Machine-learning estimates, not calculations

formula; case; method; result
baddeleyite (ZrO2); one Fe atom in an interstitial position paired with the Ni_i defect at nearest-neighbour distance; ML-predicted HSE06; binding energy (positive if they attract) (between neutral defects) 0.44 eV
Hf0.5Zr0.5O2 in hafnia's polar orthorhombic form, with Hf and Zr in alternate (001) planes; F on O's site next to Ti on Zr's site; ML-HSE06; complex binding energy, F_O(+1) + Ti_Zr(+1) → F_O–Ti_Zr(+2) 0.13 eV
β-Ga2O3; first-neighbour pair formed by a single O interstitial and a single B atom replacing Ga; surrogate HSE06; energy lowering upon pairing, B_Ga(0) + O_i(0) → B_Ga–O_i(0) 0.78 eV
SiC; Mn_i carrying total charge +3, 3C; estimated r2SCAN; diffusion barrier 2.95 eV